Estimates, from a fitted model

# ML-estimated bulk modulus [GPa]
Co3W3N = 360
NaAl0.91Fe0.09Si2O6 = 140
NaHo(SiO3)2 [C2/c, #15] = 100
Co3O2 = 170
Sr2GeO4 (strontium orthogermanate) = 90
Ag2TiRu5B2 = 230
Nd2CN = 110
Zr3Te2 = 47
La2Zr2O5S2 [I4/mmm, #139] = 120
Dy3TlC = 90
TaCo3PS4 = 120
Tl5BrO7 = 90
GaFO = 130
Fe0.9016V0.0184O = 160
Sr1.01Ti1.01Sc0.005Y0.005Si0.98O5 = 120
Ho2Te2O = 59